# Properties predicted by machine learning for materials that may not exist (not simulated directly)

Within ML-r2SCAN+rVV10, 1L-SnSe/TiS2 is found to have a unrelaxed work of separation of 0.41 J/m².

Within ML-DFT (r2SCAN), TiCo3 on AlN(000-1) is found to have an interface energy of 2.37 J/m².

LaZn2Cu2Ir7Au (Cm) was studied in ML-DFT (r2SCAN), where its shear modulus equals 78 GPa.

Within ML-HSE06 + spin-orbit coupling, the In0.5Al0.4375Ga0.0625As–Al0.5625In0.4375Sb heterointerface, strained to AlAs0.1875Sb0.8125 (001) (remark: this method failed a lab check) is found to have an electron barrier from the first layer into the second of 0.77 eV.

lithium hexafluorosilicate (P4_2/mnm) was studied in ML-DFT (r2SCAN), where its electronic permittivity equals 1.98.

KCuSe (P6_3/mmc) was studied in ML-HSEsol, where its static dielectric constant equals 8.5.

Within ML-hybrid DFT (HSE06), amorphous Ga13As5Te75Se7 (remark: a learned potential made the glass) is found to have an estimated gap without tail states of 1.25 eV.

Within ML-DFT (r2SCAN), the Zn5O4(120) surface (Pmc2_1) is found to have a surface energy of 0.88 J/m².